A machine-learned model estimated all of the following values to approximate the stated functional; they are not calculations or measurements. Some random noise has been added.

The ML-estimated r2SCAN value of the relaxed adhesion energy (work per area to split the interface, minimized over which surface keeps the impurity) for Ag(001) on TaSi2(0001) (C40 structure) with Cl at 3.0 atoms per nm² between them (remark: not checked against measurements) is 0.5 J/m².
With the ML-estimated HSE06 functional, the binding energy for one Co atom in an interstitial position paired with a single C interstitial at nearest-neighbour distance in germanium (remark: all defects neutral) works out to 1.8 eV.
When the Pd(001)/MgO(110) (rock salt structure) interface after the addition of 1.4e15 atoms/cm² of C (remark: not checked against measurements) is treated with ML-estimated r2SCAN, the relaxed separation energy per unit area is 1.5 J/m2.
Method: ML-estimated HSE06; property: complex binding energy (sum of the two neutral formation energies minus that of the neutral pair); structure: F at a site normally held by Ge and one Ag atom in place of a host Ge atom on neighbouring sites in SiGe, ordered as zinc blende (the real alloy is random); value: 1.90 eV.
The ML-estimated HSE06 functional places the pairing energy (isolated neutral defects minus neutral pair, positive if bound) for La2O3 with substitutional Sr on the La site sitting right next to the O monovacancy at 4.0 eV.
System: the Re(0001)/molybdenum disilicide-type MoSi2(001) interface with 2.8 Zr atoms per square nanometre (remark: not checked against measurements); functional: ML-estimated r2SCAN; work of separation (relaxed, with the impurity staying on whichever surface gives the lower energy): 3.5 J/m2.
For Sr on a host lattice site paired with interstitial Ti at nearest-neighbour distance in Si (Fd-3m), we find the ML-estimated HSE06 binding energy (cost of moving the two defects far apart, all species neutral) to be 2.49 eV.
Next is GeO2 (P3121) containing Bi substituting for O and the W_Ge substitutional defect as nearest neighbours, where ML-estimated HSE06 puts the binding energy (cost of moving the two defects far apart, all species neutral) at -0.05 eV.
